These calculated values have been blurred a little, so none is exact

According to approximate DFT-r2SCAN, migration of the Na interstitial in Si (q = +1) has a barrier to long-range migration in three dimensions of 1.13 eV.
At the approximate DFT-HSE06 level, N migration by the vacancy mechanism in SiC (F-43m) (3C, on C's site, paired with a vacancy of C, charge +2, unpaired electrons: 1) shows a barrier to long-range migration in three dimensions of 4.08 eV.
According to approximate DFT-HSE06, S migration by the vacancy mechanism in ZrSiO4 (I41/amd) (zircon-type, on O's site, paired with a vacancy of O, charge 0) (remark: At the highest saddle the closed shell isn't the lowest electronic state) has a barrier to long-range migration in three dimensions of 4.08 eV.
According to approximate DFT-r2SCAN, migration of the Zn interstitial in rhombohedral LiTaO3 (R3c, rhombohedral) (q = +2) has a migration barrier in the (0 0 1) plane of 1.48 eV.